These calculated values have been blurred a little, so none is exact.

For the n-type SBH for C2/m CuAl(001) on F-43m ZnSe(100) (remark: this method failed a lab check: a barrier's change between two metals on one substrate), the approximate r2SCAN+rVV10 with HSE06 band edges value is 1.0 eV.
The approximate r2SCAN+rVV10 with HSE06 band edges prediction for the n-type SBH of rhombohedral Ti₅Al₂C₃(0001) deposited on orthorhombic MoO₃(100) (remark: this method failed a lab check: a barrier's change between two metals on one substrate) is -0.09 eV.
For the Al(110)–ML ZrS₂ interface, the approximate r2SCAN+rVV10 unrelaxed work of separation W_sep is about 1.1 J/m2.
For a system consisting of Sn in place of Ge or Si at the interface of Si0.5Ge0.5 on Ge(001) (1.55×10¹⁴ per cm²) (remark: the alloy is an ordered stand-in), the approximate r²SCAN segregation energy E_seg from the Si₀.₅Ge₀.₅ interior is about -0.04 eV.
Approximate PBE0 | the (Fᵢ–Hᵢ) defect complex in quartz (SiO₂) (P3₂21) (remark: F_i can rearrange into a lower defect) | pairing energy for Fᵢ (q = -1) + Hᵢ (q = +1) ⇌ (Fᵢ–Hᵢ) (q = 0) (energy released on pairing) | 2.37 eV
Entry for the (Ga_Cd–Vac_Te) defect complex in CdTe: approximate r²SCAN pairing energy for Ga_Cd (q = +1) + Vac_Te (q = 0) ⇌ (Ga_Cd–Vac_Te) (q = +1) (energy released on pairing) = 0.3 eV.
Question: For Br hopping between interstitial positions in C (Fd3̄m, diamond-cubic, q = +1), what is the Em (3D) in approximate HSE? Answer: about 5.47 eV.
